ML estimates

Formula  Symmetry  Method  Remark  Result
two-layer NaB(OH)4 slab  -  ML-r²SCAN+rVV10  this method failed a lab check  work of separation 0.563 J/m²
AlScF6  R-3  ML-r²SCAN+U  -  predicted band gap 7.38 eV